A fitted model's guesses for materials that may not exist.

ScYCa2Te4 (space group R-3m, rhombohedral) by ML-r2SCAN => cohesive energy Ec 4.3 eV/atom
GeTe2 (space group Pa-3, cubic) by ML-r2SCAN => cohesive energy Ec 2.7 eV/atom
FeSiPdPt (space group I-4m2, tetragonal) by ML-r2SCAN => cohesive energy Ec 5.2 eV/atom
In2ZnAg4 (space group C2/m, monoclinic) by ML-r2SCAN => cohesive energy Ec 2.5 eV/atom
AlSi2AsSe6 (space group P-31c) by ML-r2SCAN+rVV10 => cohesive energy Ec 3.8 eV/atom
Zr4Mg3 (space group P63/m, hexagonal) by ML-r2SCAN => cohesive energy Ec 4.0 eV/atom
Er2PbSe4 (space group Pnma, orthorhombic) by ML-r2SCAN+rVV10 => cohesive energy Ec 5.1 eV/atom
Rb4Si3B6O17 (space group Cc) by ML-r2SCAN => cohesive energy Ec 6.1 eV/atom
Sn3Bi2Ru (space group F-43m) by ML-r2SCAN+rVV10 => cohesive energy Ec 3.6 eV/atom
Ca3LaCu2Ti2O12 (space group P1) by ML-r2SCAN => cohesive energy Ec 5.7 eV/atom
garnet-type Y2Sr3Ge3O12 by ML-r2SCAN => cohesive energy Ec 5.9 eV/atom
Cr3Sb (space group I-4, tetragonal) by ML-r2SCAN+rVV10 => cohesive energy Ec 3.4 eV/atom